Predictions of a model fitted to DFT for possibly hypothetical materials (not simulated directly)

* CrPd15Sn4 in P4/mmm: ML-r2SCAN plasma frequency 2.35 eV
* SrNb₄O₆(001)/Ba₂PbO₄(001) interface: ML-r²SCAN+rVV10 (remark: this method failed a lab check) work of separation 2.15 J/m²
* selenium trioxide in Pc, at T = 300 K: ML-r2SCAN isotopically pure lattice thermal conductivity 2.28 W/(m K)
* InGa₃S₅ in P1: ML-r²SCAN+rVV10 formation energy -0.76 eV per atom
* crystalline MoTi/a-Al₂O₃ gate stack, with 4.5 interfacial O atoms per nm²: ML-r2SCAN (remark: a learned potential made the glass; this method failed a lab check) effective work function 4.09 eV
* Y₄MgIn₂ in R3̄m, neutral vacant In site, at the In-rich extreme: ML-r2SCAN formation energy 2.81 eV
* amorphous B25S66Se9: ML-r²SCAN+D3 (remark: a learned potential made the glass) formation energy -0.42 eV/atom
* SnSTe₂ in P3m1: ML-rev-vdW-DF2 formation energy -0.12 eV per atom